Surrogate-model predictions for real and hypothetical materials (not simulated directly):

| Compound | Method | Remark | Density [g/cm³] |
|---|---|---|---|
| amorphous Fe39Co24B25P12 | ML-r2SCAN | a learned potential made the glass | 7.12 |
| amorphous Co78Ta22 | ML-r2SCAN | a learned potential made the glass | 11.58 |
| non-crystalline silicon aluminum barium oxynitride (Si0.86Al0.11Ba0.03O1.039N0.584) | ML-r²SCAN+rVV10 | a learned potential made the glass | 2.77 |
| non-crystalline Si0.62Ti0.15Ca0.14B0.09O1.81 | ML-r²SCAN+rVV10 | a learned potential made the glass | 2.53 |
| amorphous In48Te37Cu15 | ML-r²SCAN+rVV10 | a learned potential made the glass | 6.26 |
| non-crystalline Se0.43Te0.28Sb0.25Ag0.04 | ML-r²SCAN+rVV10 | a learned potential made the glass | 5.54 |
| non-crystalline Se0.42As0.39B0.19 | ML-r²SCAN+rVV10 | a learned potential made the glass | 4.10 |
| a-Co0.58Fe0.25Nb0.1P0.07 | ML-r2SCAN | a learned potential made the glass | 8.32 |